Machine-learning estimates, not calculations

We ran surrogate r2SCAN+rVV10 on cubic Sc3InN(110) with a tetragonal Nb5Ge3(110) overlayer and found that its work of separation is 2.5 J/m².

When MoSi2-type TaNi2(001) with a tetragonal Ta4N5(100) overlayer is calculated with surrogate r2SCAN+rVV10, the work of separation is 3.4 J/m².

We ran surrogate r2SCAN+rVV10 on hexagonal LaCu2(0001) with an α-Ga(111) overlayer and found that its work of separation is 2.4 J/m².

When trigonal Ta2C(0001) with a monoclinic MoO2(100) overlayer is calculated with surrogate r2SCAN+rVV10, the work of separation is 3.8 J/m².

We ran surrogate r2SCAN+rVV10 on tetragonal AgAlSe2(101) with a tetragonal Sm2O2Te(103) overlayer and found that its work of separation is 0.8 J/m².

We ran surrogate r2SCAN+rVV10 on Fm-3m Au(110) on P63/mmc MgMoN2(0001) (remark: this method failed a lab check: work of separation) and found that its work of separation is 2.4 J/m².

When tetragonal Pd4Se(001) with a tetragonal ZrSiS(001) overlayer is calculated with surrogate r2SCAN+rVV10, the work of separation is 1.9 J/m².

When Im-3m Cr(110) on R-3m Ca2PI(0001) is calculated with surrogate r2SCAN+rVV10 (remark: this method failed a lab check: work of separation), the work of separation is 0.5 J/m².

We ran surrogate r2SCAN+rVV10 on P63mc BeO(10-10) on Pnma Sr2Sn(101) and found that its work of separation is 1 J/m².

We ran surrogate r2SCAN+rVV10 on cubic CdS(110) with a vacancy-ordered double perovskite Cs2ZrCl6(110) overlayer and found that its work of separation is 0.2 J/m².

When tetragonal FePt(001) with a hexagonal LaCu2(10-11) overlayer is calculated with surrogate r2SCAN+rVV10, the work of separation is 3.6 J/m².

When R-3m MoB2(10-11) on P4/mmm TaRu(101) is calculated with surrogate r2SCAN+rVV10, the work of separation is 5.5 J/m².

When hexagonal Zr5Si3(10-11) with a hexagonal Sc5Ge3(10-11) overlayer is calculated with surrogate r2SCAN+rVV10, the work of separation is 3.2 J/m².

We ran surrogate r2SCAN+rVV10 on P4/mbm Ta3B2(100) on Fd-3m TiW(100) [bcc (100)] and found that its work of separation is 5.6 J/m².

When Fm-3m Rh(110) on Fm-3m NaF(100) is calculated with surrogate r2SCAN+rVV10 (remark: this method failed a lab check: work of separation), the work of separation is 0.5 J/m².

When L12 ScRh3(111) with a tetragonal ZrAl3(001) overlayer is calculated with surrogate r2SCAN+rVV10, the work of separation is 4.3 J/m².

We ran surrogate r2SCAN+rVV10 on Ni2Si(101) (Co2Si type) with an Au(001) overlayer (remark: this method has passed no lab check, and failed one on pairs that react) and found that its work of separation is 3 J/m².

We ran surrogate r2SCAN+rVV10 on monoclinic ZrTe3(001) with a tetragonal Mo2B(001) overlayer and found that its work of separation is 2.6 J/m².

When I41/amd Sn(100) on Fm-3m YSb(100) is calculated with surrogate r2SCAN+rVV10, the work of separation is 0.8 J/m².

We ran surrogate r2SCAN+rVV10 on hexagonal WB2(10-12) with a cubic PrB6(111) overlayer and found that its work of separation is 2.4 J/m².

When monoclinic TaTe2(20-1) with a trigonal SiTe2(0001) overlayer is calculated with surrogate r2SCAN+rVV10, the work of separation is 0.4 J/m².

When trigonal ZrSe2(0001) with a hexagonal Ti5Si3(0001) overlayer is calculated with surrogate r2SCAN+rVV10 (remark: this method failed a lab check: work of separation), the work of separation is 1.8 J/m².

When TiAl(101) on Na2O(111) (antifluorite structure) is calculated with surrogate r2SCAN+rVV10 (remark: this method failed a lab check: a work of adhesion's change between two substrates), the work of separation is 0.5 J/m².

When tetragonal Ba2ZrO4(001) with a cubic NiAl(110) overlayer is calculated with surrogate r2SCAN+rVV10 (remark: this method failed a lab check: work of separation), the work of separation is 1.3 J/m².